ML-r2SCAN+rVV10 gives a single bismuth impurity atom in rhombohedral Sb [R-3m, rhombohedral] a dissolution energy from the elemental solute of 0.19 eV. ML-r2SCAN with hybrid band edges gives the a-Zr0.6Sc0.4O1.71N0.19/single-layer MoSe2 interface (remark: a learned potential made the glass; this method failed a lab check) a conduction band discontinuity ΔEc (positive if higher in Zr0.6Sc0.4O1.71N0.19) of 1.63 eV. ML-HSE06+D3 predicts that Na4LaBi2 [P21/m] has an estimated VBM–CBM gap of 0.00 eV. ML-r2SCAN predicts that a Ru2B3/AlGaSb2(110) stack has an interfacial energy σ of 0.86 J/m2. ML-r2SCAN predicts that orthorhombic CoGe4Mn9 [I222, orthorhombic] has a shear modulus of 48.8 GPa. ML-r2SCAN predicts that orthorhombic AlIn2Sn2Zn [Ibam, orthorhombic] has an E_form of 0.12 eV per atom. ML-r2SCAN+rVV10 gives amorphous boron titanium barium oxide (Ti/(B+Ti+Ba) = 0.43, Ba/(B+Ti+Ba) = 0.11) (remark: a learned potential made the glass) a formation energy relative to the pure elements of -2.98 eV per atom. ML-r2SCAN+U+rVV10 gives the (100) triclinic NiO5Si2 surface [P1, triclinic] a surface formation energy of 0.77 J/m2. ML-r2SCAN predicts that Au2Ga2SiO4 [P1] has an incompressibility of 84 GPa. ML-r2SCAN+rVV10 gives amorphous IGO (Ga:In = 63:37) (remark: a learned potential made the glass) a Young's modulus of 114 GPa. ML-r2SCAN+rVV10 gives the TaN(110)/single-layer SnS2 junction a work per unit area to rigidly separate the interface of 6.62 J/m2. ML-r2SCAN gives amorphous SiO2/HfO2 with an oxide layer of 50% Bi and 50% Ge (remark: a learned potential made the glass; this method failed a lab check; the HfO2 is largely crystalline) a Vth shift of -0.489 V.